Values estimated by a neural network for materials that may not exist

compound & space group & case & theory & remark & result \\
\hline
Ca$_{4}$Sb$_{2}$O & I4/mmm & H in an interstitial position & an ML model of the study of a defect (r2SCAN+rVV10, against HSE06's band edges) & further charges may be stable & defect's formation energy in mid-gap, under the growth that favours it 1.44 eV \\
La$_{4}$Al$_{2}$O$_{9}$ & P2$_{1}$/c & Mg at the Al position, optimal growth conditions for forming the defect & ML-r2SCAN with HSE06 band edges & further charges may be stable & formation energy with Fermi level in mid gap -0.01 eV \\